Estimated by a model fitted to DFT

## m-hafnium oxide, Mn_{i}–P_{Hf}
ML-estimated DFT-HSE06 results
remark: shallow levels aren't counted
(6+/5+) thermodynamic transition level above the valence band edge: 0.54 eV